Estimates for ideal, clean interfaces

With surrogate r2SCAN+rVV10, we obtain for the orthorhombic ZrGe₂(010)/cubic Rb₂O(100) interface (remark: this method failed a lab check: work of separation) an interfacial work of separation of 0.63 J/m^2.
With surrogate r2SCAN+rVV10, we obtain for the cubic TaIr₃(100)/tetragonal TiH₂(101) interface an interfacial work of separation of 4.12 J/m^2.
With surrogate r2SCAN+rVV10, we obtain for the cubic PbTe(100)/monoclinic Cu₂SnS₃(010) interface an interfacial work of separation of 0.64 J/m^2.
Calculations on R-3m CuInO2(01-12) on P42/mnm TiO2(110) with surrogate r2SCAN+rVV10 yield an interfacial work of separation of 0.65 J/m^2.
Calculations on the fcc Cu(110)/SiO₂(101) [I4̄2d] interface with surrogate r2SCAN+rVV10 (remark: this method failed a lab check: work of separation) yield an interfacial work of separation of 1.72 J/m^2.
Calculations on Fm-3m La(110) on P6/mmm BaAg5(0001) with surrogate r2SCAN+rVV10 yield an interfacial work of separation of 2.13 J/m^2.
With surrogate r2SCAN+rVV10, we obtain for the hexagonal Cr₂AlC(0001)/β-Mg₂V₂O₇(001) interface (remark: this method failed a lab check: work of separation) an interfacial work of separation of 1.93 J/m^2.
With surrogate r2SCAN+rVV10, we obtain for Pm-3m ThRh3(100) on P-4m2 Si3Ge(110) [diamond structure (100)] (remark: this method failed a lab check: work of separation) an interfacial work of separation of 4.87 J/m^2.
With surrogate r2SCAN+rVV10, we obtain for the cubic Cu₃Au(110)/tetragonal CuAlS₂(110) interface (remark: this method failed a lab check: work of separation) an interfacial work of separation of 1.56 J/m^2.
With surrogate r2SCAN+rVV10, we obtain for Au(111) on Pd2Si(0001) (Fe2P structure) (remark: this method has passed no lab check, and failed one on pairs that react) an interfacial work of separation of 2.34 J/m^2.
Calculations on the B2 ErMg(100)/trigonal SrMg₂As₂(0001) interface with surrogate r2SCAN+rVV10 (remark: this method failed a lab check: work of separation) yield an interfacial work of separation of 1.52 J/m^2.
Calculations on the tetragonal TaAs(101)/cubic CsF(110) interface with surrogate r2SCAN+rVV10 (remark: this method failed a lab check: work of separation) yield an interfacial work of separation of 0.3 J/m^2.
With surrogate r2SCAN+rVV10, we obtain for the cubic BaNbO₃(100)/L12 ThRh₃(111) interface an interfacial work of separation of 2.45 J/m^2.
Calculations on the tetragonal Ta₅Ge₃(110)/cubic LuRh₂(110) interface with surrogate r2SCAN+rVV10 yield an interfacial work of separation of 4.94 J/m^2.
With surrogate r2SCAN+rVV10, we obtain for the cubic LaB₆(111)/cubic CoAl₂O₄(111) interface (remark: this method failed a lab check: work of separation) an interfacial work of separation of 1.29 J/m^2.
Calculations on Fd-3m LuIr2(110) on P63/mmc Tm(0001) with surrogate r2SCAN+rVV10 yield an interfacial work of separation of 4.47 J/m^2.
Calculations on the rutile RuO₂(110)/tetragonal YB₄(001) interface with surrogate r2SCAN+rVV10 yield an interfacial work of separation of 4.55 J/m^2.
With surrogate r2SCAN+rVV10, we obtain for the tetragonal NbTe₄(111)/tetragonal PtS(112) interface (remark: this method failed a lab check: work of separation) an interfacial work of separation of 1.17 J/m^2.
With surrogate r2SCAN+rVV10, we obtain for the cubic Sc₃InN(110)/chalcopyrite AgAlTe₂(110) interface (remark: this method failed a lab check: work of separation) an interfacial work of separation of 2.08 J/m^2.
Calculations on P6/mmm NbAu2(10-11) on I4/mcm Ir3Si(001) with surrogate r2SCAN+rVV10 yield an interfacial work of separation of 4.37 J/m^2.
With surrogate r2SCAN+rVV10, we obtain for I-42d MgSiAs2(100) on Pmc21 InGaN2(100) [wurtzite (11-20)] an interfacial work of separation of 1.84 J/m^2.
With surrogate r2SCAN+rVV10, we obtain for the In(101)/InTaO₄(010) interface (remark: this method failed a lab check: a work of adhesion's change between two substrates) an interfacial work of separation of 0.92 J/m^2.
Calculations on the orthorhombic Pd₂B(010)/rhombohedral KLaTe₂(101̄4) interface with surrogate r2SCAN+rVV10 (remark: this method failed a lab check: work of separation) yield an interfacial work of separation of 1.37 J/m^2.
Calculations on P6422 TaSi2(0001) on R-3 ZnGeO3(0001) with surrogate r2SCAN+rVV10 (remark: this method failed a lab check: work of separation) yield an interfacial work of separation of 1.51 J/m^2.